In place of calculations or measurements, all entries below give a machine-learned model's estimate of what the named method would yield. Some random noise has been added.

Surrogate r2SCAN puts the segregation energy for N on a host lattice site in the interfacial region of NbB2/Si(110) (remark: an idealized interface) at about -2.3 eV.
We consider Ni at an interstitial site at the Si(001) face beneath a layer of PdGe (remark: an idealized interface), for which the surrogate r2SCAN segregation energy (dopant energy at the best interface site minus that inside the semiconductor) is about -1.6 eV.
Note on one Pt atom in an interstitial position at the Si(110) face beneath a layer of Cd (hcp) (remark: an idealized interface): best-site segregation energy (interface minus semiconductor interior) with surrogate r2SCAN is -1.35 eV.
Result for the Hf interstitial at the boundary between Si(001) and a film of ErAs (remark: an idealized interface), surrogate r2SCAN level, minimum segregation energy (interface minus semiconductor interior, at the most favourable site): -3.59 eV.
Result for ZrSi2 (C49) on Si(110) with a single P atom replacing Si at the interface (remark: an idealized interface), surrogate r2SCAN level, segregation energy (dopant energy at the best interface site minus that inside the semiconductor): -0.68 eV.
Surrogate r2SCAN+rVV10 | the Mo(110)-on-Si-ended CoSi(111) (FeSi structure) interface carrying Zr at a coverage of 0.57 ML (remark: this method has passed no lab check, and failed one on pairs that react) | work of separation (relaxed separated slabs minus the joined interface, per unit area, with the impurity on its preferred side) | about 4.75 J/m²
Based on surrogate HSE06, the pair binding strength (energy by which the neutral pair lies below its separate neutral constituents) for the nearest-neighbour configuration of In at a site normally held by Si and Pt on the Si sublattice in silicon is estimated at about 0.90 eV.
Property: neutral complex binding energy; system: a defect pair in Si with the Pd interstitial next to one Ni atom in an interstitial position; surrogate HSE06 value: 0.7 eV.
Q: What is the surrogate HSE06 sequential binding energy (energy with which the preformed neutral cluster holds one further neutral interstitial) for Ge (Fd-3m) containing an extra Ag atom between lattice sites attached to a vacancy whose nearest neighbours include four Mg? A: 3.26 eV.
Within the surrogate HSE06 approximation, the binding energy (drop in energy from two distant neutral defects to one neutral pair) for a pair of adjacent defects in SiGe (F-43m) comprising the Pd-on-Si substitution and a single Fe atom replacing Si takes the value 0.5 eV.
If surrogate r2SCAN+rVV10 is used for Sn(100) on MoSi-ended Mo3Si(001) (A15 structure) with B at a coverage of 0.90 ML trapped beneath the film (remark: this method has passed no lab check, and failed one on pairs that react), the resulting relaxed film-substrate work of separation is 1.1 J/m2.
This section concerns Al3Sc(111) on Ti-ended aluminium diboride-type TiB2(0001) with an amount of N equivalent to 0.62 ML trapped beneath the film (remark: not checked against measurements), whose interfacial work of separation (both surfaces relaxed, impurity retained by the one that binds it more strongly) in surrogate r2SCAN is 3.23 J/m2.
Surrogate r2SCAN relaxed work of separation (impurity left on the energetically preferred surface) for the interface between Ni(111) and bismite-type Bi2O3(-101) containing 8.3e14 N atoms per square centimetre (remark: not checked against measurements): about 0.4 J/m2.
Result for germanium containing one B atom in an interstitial position and the Pt-on-Ge substitution as nearest neighbours (remark: all defects neutral), surrogate HSE06 level, pairwise binding energy: 1.8 eV.
Based on surrogate HSE06, the defect-pair binding energy for the Ca_Hf substitutional defect next to a single Nb atom replacing Hf in HfO2 (P21/c) (remark: all defects neutral) is estimated at 5.1 eV.
For the interface between Ag(001) and rutile-type MgF2(110) containing 1 ML of H (remark: this method failed a lab check: a work of adhesion's change between two substrates), we find the surrogate r2SCAN+rVV10 relaxed work of separation (cost per unit area of detaching the film, with the impurity on the more favourable face) to be 0.6 J/m2.
